Output of a DFT surrogate for materials that may not exist

We ran an ML model of a dielectric-dependent hybrid with spin–orbit coupling on the KNb0.5Sb0.5O3/La0.5Y0.5Sc0.5Lu0.5O3 interface on a (001) KNbO3 substrate (remark: this method failed a lab check) and found that its barrier height for electrons going from KNb0.5Sb0.5O3 to La0.5Y0.5Sc0.5Lu0.5O3 is 2.6 eV.

We ran ML-r²SCAN+rVV10 on the Pd(111)/Pd2Si(10−11) (Fe2P type) interface (remark: this method failed a lab check) and found that its interfacial work of separation is 3.2 J/m^2.

We ran ML-r2SCAN meta-GGA on the amorphous SiO2/HfO2 interface modified by a layer of tantalum oxide (remark: a learned potential made the glass; this method failed a lab check; the HfO2 is largely crystalline) and found that its threshold voltage shift is -0.22 V.

We ran ML-r²SCAN with HSE06 band edges on O-terminated diamond(111) contacted by Hf3Si2 (remark: this method failed a lab check) and found that its Ec − EF at the interface is 3.2 eV.

We ran ML-r²SCAN0 on KInB2F8 in P-3, #147 and found that its static dielectric constant is 9.

We ran ML-r²SCAN+rVV10 on HfSeCl in Cc, #9 and found that its estimated band-gap energy is 0.0 eV.

We ran an ML model of a dielectric-dependent hybrid with spin–orbit coupling on the Sr0.5Pb0.5ZrO3/KTaO3 interface on a (001) SrTiO3 substrate (remark: this method failed a lab check) and found that its barrier height for holes going from Sr0.5Pb0.5ZrO3 to KTaO3 is 1.3 eV.

When Zn2PtSr6 in P2_1/c, #14 is calculated with ML-r2SCAN meta-GGA, the intraband plasma frequency is 1.9 eV.

We ran ML-r2SCAN meta-GGA on IrCo3Si2 in Pmc2_1, #26 and found that its estimated band-gap energy is 0.0 eV.

We ran ML-r2SCAN meta-GGA on Ba12Sr3In in P-4m2 and found that its intraband plasma frequency is 1.2 eV.

When the Zn(0001)/PbF2(110) (fluorite type) interface is calculated with ML-r²SCAN+rVV10 with HSE06 band edges, the Ec − EF at the interface is 2.1 eV.

We ran ML-r²SCAN+rVV10 with HSE06 band edges on Y3Al5O12(110) (Ia-3d) deposited on SiO2(100) (P4_12_12) and found that its barrier height for holes going from Y3Al5O12 to SiO2 is 0.7 eV.

When Re2Pr3O9 in P-1, #2 is calculated with ML-r2SCAN meta-GGA, the formation energy is -2.8 eV/atom.

When AlAg3Mg2 in Cmmm, #65 is calculated with ML-r2SCAN meta-GGA, the K0 is 82 GPa.

When GaHg2CuTe4 in P222_1, #17 (temperature: 300) is calculated with ML-r2SCAN meta-GGA, the isotope-pure κph at T = 300 K, averaged over directions (BTE, r2SCAN) is 0.9 W m-1 K-1.

When amorphous HfLuOx (Hf:Lu = 89:11) is calculated with ML-r²SCAN+rVV10 (remark: a learned potential made the glass), the Young's modulus E is 148 GPa.